However they are worded, all statements below give machine-learned estimates of the named method's results, not calculations or measurements. Some random noise has been added.

We report the ML-estimated r2SCAN meta-GGA bulk-to-interface transfer energy (dopant energy at the best interface site minus that in the semiconductor) for an interface between HfN (rock salt) and Si(110) containing a single Fe interstitial (remark: an idealized interface) as -1.3 eV.
The entry for an extra Li atom between lattice sites at the buried interface of Al0.5Ca0.5O0.91N0.23-covered Si3Ge(001) (remark: an idealized interface; a learned potential made the glass) records the ML-estimated r2SCAN meta-GGA segregation energy (best interface site versus semiconductor bulk, negative values favour pile-up) as -0.93 eV.
Modelling interstitial Nb at the interface of Si(001) with an overlayer of LaB6 (relaxed from COD 2104747) (remark: an idealized interface) with ML-estimated r2SCAN meta-GGA, one finds that the segregation energy (dopant energy at the best interface site minus that inside the semiconductor) is about -1.9 eV.
Checked the ML-estimated HSE06 hybrid DFT complex binding energy (neutral pair from neutral constituents, positive means attraction) for B on In's site next to Cu on In's site in bixbyite In2O3 (Ia-3) and got about 0.4 eV.
With ML-estimated HSE06 hybrid DFT, the pairing energy (energy cost of separating the pair) for neutral pair from neutral constituents for a vacancy of Ga next to B on Ga's site in zinc-blende GaSb (F-43m) is 0.4 eV.
With exchange and correlation described by ML-estimated r2SCAN meta-GGA, the interfacial work of separation for the Bi(0001)-on-CoSi2(110) interface carrying 9.2 atoms/nm² of Mn (remark: not checked against measurements) is about 1.0 J/m2.
With ML-estimated HSE06 hybrid DFT, the pair binding energy for neutral pair from neutral constituents (positive = bound) for a Bi dopant on an O site complexed with a Sb dopant on an O site in bixbyite In2O3 is about 0.1 eV.
